A fitted model's guesses:

Calculations on KLi₂Al₃Si₂O₁₀ (C2, monoclinic) with ML-r2SCAN yield a G of 33.2 GPa.
With ML-r2SCAN, we obtain for Ge₀.₇₂Mg₀.₂₈O₁.₇₂ glass (remark: a learned potential made the glass) a formation energy of -2.29 eV/atom.
With ML-r2SCAN+rVV10, we obtain for Sc₄Y₂O (I4/mmm, tetragonal) a G of 37.1 GPa.
With ML-r2SCAN+rVV10 with HSE06 band edges, we obtain for Zr(0001)/ZrO2-terminated BaZrO₃(001) (cubic perovskite structure) an electron barrier height of 0.63 eV.
Calculations on CuHg₂MgF₈ (P1̄, triclinic) with ML-r2SCAN+U yield an effective mass of electrons of 0.60 m0.
Calculations on Pnma YCuS2(100) on Fd-3m Si(111) with ML-r2SCAN+rVV10 with HSE06 band edges yield a valence band discontinuity ΔE_v (positive if higher in YCuS₂) of -1.31 eV.
With ML-r2SCAN, we obtain for ErRh₃C (Pm3̄m, cubic) a ΔH_f of -0.59 eV/atom.
With ML-r2SCAN+rVV10, we obtain for monolayer TiS₃/Pt₃Sn(111) an unrelaxed W_sep of 1.13 J m⁻².
Calculations on the (310) surface of HgSb3 (Im-3m) with ML-r2SCAN+rVV10 yield a surface energy per unit area of 0.47 J m⁻².
Calculations on TaIr₃(100) on Y₃NbO₇(010) (Cmcm) with ML-r2SCAN+rVV10 with HSE06 band edges (remark: this method failed a lab check) yield an electron barrier height of 1.58 eV.
Calculations on In₂Ni₃Ir₁₂W₉Au₄ (P2/m, monoclinic) with ML-r2SCAN, quasi-harmonic to first order yield a r²SCAN orientation-averaged coefficient of linear thermal expansion at 300 K of 7.6 ×10⁻⁶ K⁻¹.
With ML-r2SCAN+rVV10 with HSE06 band edges, we obtain for Os(0001) on YN(100) (remark: this method failed a lab check) an electron barrier height of -0.01 eV.
Calculations on Al₀.₇₁Si₀.₂₉OxNy glass (N/(N+O) = 0.31) with ML-r2SCAN with HSE06's shift (remark: a learned potential made the glass; this method failed a lab check) yield a predicted Tauc gap energy E_T of 5.07 eV.
Calculations on Pt₂B(0001) on ScF₃(100) with ML-r2SCAN+rVV10 with HSE06 band edges (remark: this method failed a lab check) yield an electron barrier height of 2.38 eV.
With an ML model of the study of adsorption in HSE06 (starting from r2SCAN+rVV10's structures), we obtain for the (101̄0) facet of MgSe (P6₃mc, hexagonal) a H adsorption energy (HSE06) of 1.91 eV.
Calculations on BaₓSr₁₋ₓTiO₃ (x = 0.5)/NaTaO₃ (substrate: LaGa₀.₅Sc₀.₅O₃(001)) with an ML model of a dielectric-dependent hybrid + spin-orbit coupling (remark: this method failed a lab check) yield a conduction band discontinuity ΔE_c (positive if higher in NaTaO₃) of 0.41 eV.
With ML-r2SCAN, we obtain for amorphous Ga48Lu47Al5 oxide (remark: a learned potential made the glass) a dielectric constant κ (static) of 13.2.
Calculations on an amorphous Be₂Y₂O₅ gate dielectric on monolayer MoS₂ with ML-r2SCAN with hybrid band edges (remark: a learned potential made the glass; this method failed a lab check) yield an electron injection barrier of 3.67 eV.
With ML-r2SCAN, we obtain for a neutral V_Zr center in Hf₃Zr₈Fe (R3m, rhombohedral) (Zr-rich) a defect formation energy of 1.96 eV.
Calculations on Zr₀.₇₄Ta₀.₂₆O₂.₁₃ glass with ML-r2SCAN (remark: a learned potential made the glass) yield a dielectric constant κ (static) of 22.9.
With ML-r2SCAN, we obtain for Zn₂AlSbO₆ (R3, rhombohedral) (at 300 K) a lattice contribution to thermal conductivity in the isotopically pure limit of 6.8 W/m·K.
Calculations on Cs₂NaC₆N₉ (P6₃/m, hexagonal) with ML-r2SCAN yield a compression modulus of 16.3 GPa.
Calculations on Al₀.₄₆Ti₀.₃₁Si₀.₂₃O₁.₇₇ glass with ML-r2SCAN with HSE06's shift (remark: a learned potential made the glass; this method failed a lab check) yield a predicted Tauc gap energy E_T of 4.40 eV.
Calculations on the (10-1) surface of Ca4Al3Sn4Au3 (C2) with ML-r2SCAN yield a work function of 3.66 eV.